# Properties predicted by machine learning for known or invented materials (not simulated directly)

ML-r2SCAN shifted to the HSE06 gap run on La2TiO5 in Pnma finished: onset of direct absorption at 10 per μm = 5.7 eV
ML-r2SCAN shifted to the HSE06 gap run on bismuth niobate in C2/c finished: onset of direct absorption at 10 per μm = 4.3 eV
ML-r2SCAN+rVV10 shifted to the HSE06 gap run on Sr16H17NO4SZn in P2_1 finished: onset of direct absorption at 10 per μm = 3.1 eV
ML-r2SCAN+U shifted to the HSE06 gap run on PO2 in I4/m finished: onset of direct absorption at 10 per μm = 6.8 eV
ML-r2SCAN+U shifted to the HSE06 gap run on VZn3Ni12O17 in I4/m finished: onset of direct absorption at 10 per μm = 3.8 eV
ML-r2SCAN+rVV10 shifted to the HSE06 gap run on AsH4OCAs in P2_1/c finished: onset of direct absorption at 10 per μm = 4.3 eV
ML-r2SCAN shifted to the HSE06 gap run on Ga4Ge3O9F6 in C2/c finished: onset of direct absorption at 10 per μm = 6.4 eV
ML-r2SCAN+rVV10 shifted to the HSE06 gap run on C8H12F6N4O6S2Zn in P-1 finished: onset of direct absorption at 10 per μm = 7.0 eV